Estimates from a network trained on simulations for possibly hypothetical materials.

Calculations on a-Te68Si22As10 with ML-r²SCAN+rVV10 (remark: a learned potential made the glass) yield an energy of formation from the elements of 0.05 eV/atom.
With ML-r²SCAN+rVV10, we obtain for amorphous Sb15Te68Se17 (remark: a learned potential made the glass) an energy of formation from the elements of 0.05 eV/atom.
Calculations on a-Si0.53Al0.47O0.98N0.53 with ML-r²SCAN+rVV10 (remark: a learned potential made the glass) yield an energy of formation from the elements of -2.34 eV/atom.
Calculations on a-ZrO2-TiO2-La2O3 (molar ratio 49.2:43.9:7) with ML-r²SCAN+rVV10 (remark: a learned potential made the glass) yield an energy of formation from the elements of -3.56 eV/atom.
Calculations on amorphous Ta44N37Hf19 oxide with ML-r²SCAN+rVV10 (remark: a learned potential made the glass) yield an energy of formation from the elements of -2.70 eV/atom.
Calculations on amorphous Ge64Y36 oxide with ML-r²SCAN+rVV10 (remark: a learned potential made the glass) yield an energy of formation from the elements of -2.47 eV/atom.
Calculations on a-B74C17N9 (mass density 1.639 g cm⁻³) with ML-r²SCAN+rVV10 (remark: a learned potential made the glass) yield an energy of formation from the elements of 0.20 eV/atom.
With ML-r²SCAN+rVV10, we obtain for a-Al2O3-ZrO2-B2O3 (molar ratio 40:46.2:13.8) (remark: a learned potential made the glass) an energy of formation from the elements of -3.24 eV/atom.